Values estimated by a neural network.

According to ML-r²SCAN+U and HSE06, Y2CoCrO6 (P2_1/c, no. 14) has a low-frequency dielectric constant of 15.2.

According to ML-r²SCAN+U and HSE06, Rb3Mn2PaO8 (C2, no. 5) has a low-frequency dielectric constant of 12.3.

At the ML-r2SCAN meta-GGA level, AcTaO4 (I-4m2, no. 119) shows a low-frequency dielectric constant of 32.3.

At the ML-r²SCAN+U and HSE06 level, MnGeSe3 (C2/c, no. 15) shows a low-frequency dielectric constant of 12.3.

At the ML-HSE06 hybrid DFT level, Cu2CdGeSe4 (I-42m) shows a low-frequency dielectric constant of 11.9.

At the ML-r2SCAN meta-GGA level, LiGe3P3 (Pbam) shows a low-frequency dielectric constant of 13.7.

At the ML-r2SCAN meta-GGA level, AgAuO2 (Pmc2_1, no. 26) shows a low-frequency dielectric constant of 10.3.

According to ML-r2SCAN meta-GGA, AlTaO4 (aluminum orthotantalate) (I4_1md, no. 109) has a low-frequency dielectric constant of 29.5.

At the ML-r²SCAN+U+rVV10 and HSE06 level, Mn2PbO6 (C2/m, no. 12) shows a low-frequency dielectric constant of 16.3.

At the ML-r²SCAN and r²SCAN+rVV10 level, Ba(H2PO2)2 (barium phosphinate) (C2/c, no. 15) shows a low-frequency dielectric constant of 5.58.

At the ML-r2SCAN meta-GGA level, SrSnSi2O7 (Cmcm, no. 63) shows a low-frequency dielectric constant of 8.6.

At the ML-r2SCAN meta-GGA level, Ge7RuN2O13 (Pm, no. 6) shows a low-frequency dielectric constant of 9.3.

According to ML-r²SCAN+rVV10 and HSE06, ordered Cs2Te0.8Se0.2 (I4/m, no. 87) has a low-frequency dielectric constant of 7.2.

According to ML-r²SCAN+U, with HSE06's ε∞, Cs2TiF5 (Pmmm, no. 47) has a low-frequency dielectric constant of 7.0.

At the ML-r2SCAN meta-GGA level, Y3TmAl2O9 (P-3c1, no. 165) shows a low-frequency dielectric constant of 25.4.

At the ML-r²SCAN and r²SCAN+rVV10 level, Ba2GdNbO6 (I4/m) shows a low-frequency dielectric constant of 44.7.

According to ML-r2SCAN meta-GGA, SnClF (stannous chlorofluoride) (P4/nmm, no. 129) has a low-frequency dielectric constant of 69.

According to ML-HSEsol, AlHS (Pnnm) has a low-frequency dielectric constant of 5.91.

According to ML-r2SCAN meta-GGA, SrSn3HgO5 (C2/c, no. 15) has a low-frequency dielectric constant of 11.3.

At the ML-r²SCAN and r²SCAN+rVV10 level, ZnGeSbP (Cc) shows a low-frequency dielectric constant of 15.4.

According to ML-r²SCANh, K2ZrSe3O12 (C2/c, no. 15) has a low-frequency dielectric constant of 9.2.

According to ML-r2SCAN meta-GGA, Li8N2Te (I4_1md, no. 109) has a low-frequency dielectric constant of 15.2.

At the ML-r²SCAN+rVV10 and PBEsol+U level, AgVP2S6 (P2/c, no. 13) shows a low-frequency dielectric constant of 14.0.

At the ML-r2SCAN meta-GGA level, RbP2IO8 (C2/m, no. 12) shows a low-frequency dielectric constant of 11.1.